Neural-network predictions (not calculations):

We ran ML-r²SCAN+rVV10 on 78TiO2·22CaO glass (remark: a learned potential made the glass) and found that its formation energy relative to the pure elements is -3.36 eV per atom. When Bi(0001) on top of MgAl2O4(001) is calculated with ML-r²SCAN+rVV10 with HSE06 band edges, the n-type Schottky barrier height is 3.47 eV. We ran ML-r²SCAN+rVV10 on Ca1 Eu1 Mg1 P2 [Cmc21, #36] (at 300 kelvin) and found that its monoisotopic lattice thermal conductivity is 3.8 W m-1 K-1. We ran ML-r²SCAN on the Ga2 In1 Mg1(010) surface [Cmcm, #63] and found that its E_ads(H) from r2SCAN is 0.25 eV.